Estimated by a model fitted to DFT

Hf-site P adjacent to a C interstitial in HfO₂ (hafnium dioxide) [Pca2₁, no. 29] was studied in ML-estimated HSE06 hybrid DFT (remark: shallow levels aren't counted), where its (1-/3-) level relative to the valence band maximum equals 4.58 eV.
Within ML-predicted HSE06 hybrid DFT, Fe migration by the vacancy mechanism in SiC [F-43m] (3C, on C's site, paired with a vacancy of C, charge +3) is found to have a migration barrier of 5.8 eV.